Compound & Functional & Remark & Conduction band step from the first layer to the second layer [eV] \\
\hline
AlGaN (Al content 50%)/AlInAs (Al content 87.5%) heterojunction on AlN(0001) & ML-HSE06 with spin–orbit coupling & this method failed a lab check & -0.51 \\
CdSeTe (Te content 81.25%)/Hg$_{0.5}$Cd$_{0.5}$S$_{0.125}$Te$_{0.875}$ heterojunction on Zn$_{0.5}$Cd$_{0.5}$Te(110) & ML-HSE06 with spin–orbit coupling & this method failed a lab check & -0.52 \\
Si0.875Ge0.0625Sn0.0625/Si0.75Ge0.25 on Ge(001) & ML-HSE06 with spin–orbit coupling & this method failed a lab check & 0.01 \\
InAlAs (In content 87.5%)/In$_{0.125}$Al$_{0.875}$As$_{0.375}$Sb$_{0.625}$ heterojunction on GaSb(001) & ML-HSE06 with spin–orbit coupling & this method failed a lab check & 1.09 \\